Approximate values: calculated results with some random noise added.

For the energy of segregation from the silicon interior to the interface of Tl in place of Si at the interface of GaP on Si(001) (0.84×10¹⁴ per cm²), approximate DFT (r2SCAN) yields -0.71 eV.
The approximate DFT (r2SCAN) result for the (2+/3+) CTL above the VBM of the Zr-vacancy pair (Zr_Al–Vac_N) in wurtzite AlN is 0.16 eV.
For the valence band step from the substrate to the film for a TiSi2-type RuAl2(001)/orthorhombic GeSe(100) junction, the approximate r2SCAN+rVV10 with HSE06 band edges value is 0.31 eV.
The predicted [0 0 1] migration barrier for F migration by the interstitial mechanism in TaN (P-6m2, WC-type) (remark: In r2SCAN a form with the displaced host atom further from the guest, or the host further rearranged, lies up to 1.2 eV below the lowest compact form), using approximate DFT (r2SCAN), is 4.1 eV.
For the Eb for Hf_Al⁺ + La_Al⁰ -> (Hf_Al–La_Al)⁺ (isolated defects minus complex) for Hf on Al's site next to La on Al's site in alpha-Al2O3 (R-3c), the approximate DFT (r2SCAN) value is 0.25 eV.
Going by approximate hybrid DFT (HSE06), the Eb for neutral pair from neutral constituents (isolated defects minus complex) for the C-Si pair (C_O–Si_In) in bixbyite In2O3 (remark: C_O–Si_In(+3) has rearranged away from the named sites) should be 1.87 eV.
Entry for Co interstitial migration in rutile O2Sn (P4_2/mnm, tetragonal, q = +2, unpaired electrons: 3): approximate hybrid DFT (HSE06) [0 0 1] migration barrier = 0.23 eV.
The approximate hybrid DFT (HSE06) data give the impurity energy in bulk Si0.5Ge0.5 relative to bulk germanium for Si0.5Ge0.5 on Ge(001) with a substitutional As impurity (Ge or Si site) at the interface (1.55 × 10¹⁴ atoms per square centimeter) (remark: the alloy is an ordered stand-in) as -0.36 eV.
For reference, the approximate DFT (r2SCAN) Eb for C_As⁻ + C_As⁻ -> (C_As–C_As)²⁻ (isolated defects minus complex) for C on As's site next to C on As's site in CuAu-I ordered InGaAs2 (P-4m2, an ordered alloy) is -0.06 eV.
With the approximate DFT (r2SCAN) functional, the segregation energy E_seg from the AlAs interior for substitutional Fe on the Al or Ga site at the AlAs/GaAs(001) heterointerface (1.56 × 10¹⁴ atoms per square centimeter) works out to about -0.02 eV.
The predicted highest saddle-point energy for solute jumps for Ni migration by the vacancy mechanism in Au (Fm-3m, fcc, on Au's site, paired with a vacancy of Au) (remark: 2 of the search's elastic bands or relaxations gave no result, which could hide a lower path), using approximate DFT (r2SCAN), is about 0.9 eV.
